formula; functional; remark; hole barrier from the first layer into the second [eV]
β-Al1.25In0.25Ga0.5O3/β-Al0.25Ga1.75O3 on β-Al1.5Ga0.5O3(−201); an ML model of a dielectric-dependent hybrid with spin–orbit coupling; this method failed a lab check; 0.0
junction between YScO₃ and PbZr₀.₇₅Ti₀.₂₅O₃ on LSAT(001); an ML model of a dielectric-dependent hybrid with spin–orbit coupling; this method failed a lab check; -1.0
junction between SrZr₀.₂₅Hf₀.₇₅O₃ and KTaO₃ on BaSnO₃(001); an ML model of a dielectric-dependent hybrid with spin–orbit coupling; this method failed a lab check; -0.5
β-In0.5Ga1.5O3/β-Al0.75In0.5Ga0.75O3 on β-AlIn0.25Ga0.75O3(001); an ML model of a dielectric-dependent hybrid with spin–orbit coupling; this method failed a lab check; 0.0
junction between β-In₀.₂₅Ga₁.₇₅O₃ and β-Al₀.₂₅In₀.₂₅Ga₁.₅O₃ on β-Al₀.₅Ga₁.₅O₃(2̄01); an ML model of a dielectric-dependent hybrid with spin–orbit coupling; this method failed a lab check; 0.0
junction between PbHf₀.₇₅Sn₀.₂₅O₃ and YGa₀.₂₅Lu₀.₇₅O₃ on CaSnO₃(001); an ML model of a dielectric-dependent hybrid with spin–orbit coupling; this method failed a lab check; 0.2
junction between β-In₀.₂₅Ga₁.₇₅O₃ and β-Al₀.₂₅In₀.₅Ga₁.₂₅O₃ on β-Al₀.₇₅Ga₁.₂₅O₃(010); an ML model of a dielectric-dependent hybrid with spin–orbit coupling; this method failed a lab check; -0.2
junction between PbSnO₃ and BaTiO₃ on KTa₀.₂₅Nb₀.₇₅O₃(001); an ML model of a dielectric-dependent hybrid with spin–orbit coupling; this method failed a lab check; 0.2
junction between LaScO₃ and LaAl₀.₇₅Lu₀.₂₅O₃ on LaScO₃(001); an ML model of a dielectric-dependent hybrid with spin–orbit coupling; this method failed a lab check; -0.2
junction between LaLuO₃ and LaAl₀.₂₅Y₀.₇₅O₃ on KTaO₃(001); an ML model of a dielectric-dependent hybrid with spin–orbit coupling; this method failed a lab check; 0.3
junction between PbHf₀.₇₅Ti₀.₂₅O₃ and YInO₃ on LaInO₃(001); an ML model of a dielectric-dependent hybrid with spin–orbit coupling; this method failed a lab check; 0.7
junction between Ba₀.₅Pb₀.₅Hf₀.₂₅Sn₀.₇₅O₃ and SrGeO₃ on Sr₀.₅Pb₀.₅HfO₃(001); an ML model of a dielectric-dependent hybrid with spin–orbit coupling; this method failed a lab check; -0.1
junction between β-Al₀.₂₅In₀.₂₅Ga₁.₅O₃ and β-Al₁.₅In₀.₅O₃ on β-Al₀.₅Ga₁.₅O₃(001); an ML model of a dielectric-dependent hybrid with spin–orbit coupling; this method failed a lab check; 0.3
junction between K₀.₅Na₀.₅Nb₀.₅Sb₀.₅O₃ and PbHf₀.₅Ti₀.₅O₃ on SrTiO₃(001); an ML model of a dielectric-dependent hybrid with spin–orbit coupling; this method failed a lab check; -1.6
LaInO3/Ba0.5Sr0.5HfO3 on YInO3(001); an ML model of a dielectric-dependent hybrid with spin–orbit coupling; this method failed a lab check; 0.7
junction between PbZr₀.₂₅Ti₀.₇₅O₃ and Sr₀.₅Pb₀.₅TiO₃ on NaTa₀.₅Sb₀.₅O₃(001); an ML model of a dielectric-dependent hybrid with spin–orbit coupling; this method failed a lab check; -0.1
junction between Y₀.₅Bi₀.₅ScO₃ and NaSbO₃ on LaInO₃(001); an ML model of a dielectric-dependent hybrid with spin–orbit coupling; this method failed a lab check; 1.1
junction between LaSc₀.₂₅In₀.₇₅O₃ and KTaO₃ on KTaO₃(001); an ML model of a dielectric-dependent hybrid with spin–orbit coupling; this method failed a lab check; 0.2
junction between PbTiO₃ and KTa₀.₅Nb₀.₅O₃ on SrTiO₃(001); an ML model of a dielectric-dependent hybrid with spin–orbit coupling; this method failed a lab check; 1.2
junction between CaSn₀.₅Ti₀.₅O₃ and KTaO₃ on BiAl₀.₇₅Sc₀.₂₅O₃(001); an ML model of a dielectric-dependent hybrid with spin–orbit coupling; this method failed a lab check; -0.2
junction between Sr₀.₅Pb₀.₅HfO₃ and AgTaO₃ on PrScO₃(001); an ML model of a dielectric-dependent hybrid with spin–orbit coupling; this method failed a lab check; 0.3
junction between β-Al₀.₇₅In₀.₅Ga₀.₇₅O₃ and β-Al₁.₅In₀.₂₅Ga₀.₂₅O₃ on β-Ga₂O₃(001); an ML model of a dielectric-dependent hybrid with spin–orbit coupling; this method failed a lab check; 0.4
β-Ga2O3/β-In0.5Ga1.5O3 on β-AlGaO3(−201); an ML model of a dielectric-dependent hybrid with spin–orbit coupling; this method failed a lab check; -0.4
junction between BaTiO₃ and LaSc₀.₇₅Lu₀.₂₅O₃ on SrHf₀.₇₅Ti₀.₂₅O₃(001); an ML model of a dielectric-dependent hybrid with spin–orbit coupling; this method failed a lab check; 0.1
β-Al0.75In0.25GaO3/β-Al0.75In0.5Ga0.75O3 on β-Ga2O3(−201); an ML model of a dielectric-dependent hybrid with spin–orbit coupling; this method failed a lab check; -0.3
Sr0.5Ca0.5SnO3/KTa0.5Nb0.5O3 on NaTa0.5Nb0.5O3(001); an ML model of a dielectric-dependent hybrid with spin–orbit coupling; this method failed a lab check; -0.5
β-Al1.25Ga0.75O3/β-Al1.5Ga0.5O3 on β-Ga2O3(010); an ML model of a dielectric-dependent hybrid with spin–orbit coupling; this method failed a lab check; 0.1
β-AlGaO3/β-Al1.5Ga0.5O3 on β-Ga2O3(−201); an ML model of a dielectric-dependent hybrid with spin–orbit coupling; this method failed a lab check; 0.2
junction between LaSc₀.₇₅Y₀.₂₅O₃ and Ba₀.₅Pb₀.₅SnO₃ on SrHf₀.₅Sn₀.₅O₃(001); an ML model of a dielectric-dependent hybrid with spin–orbit coupling; this method failed a lab check; 0.0
junction between Sr₀.₅Pb₀.₅HfO₃ and LaScO₃ on SrTiO₃(001); an ML model of a dielectric-dependent hybrid with spin–orbit coupling; this method failed a lab check; 0.8
BaSnO3/SrZrO3 on PbHfO3(001); an ML model of a dielectric-dependent hybrid with spin–orbit coupling; this method failed a lab check; 0.0
junction between Ba₀.₅Ca₀.₅Zr₀.₇₅Ge₀.₂₅O₃ and LaScO₃ on SrSnO₃(001); an ML model of a dielectric-dependent hybrid with spin–orbit coupling; this method failed a lab check; -0.5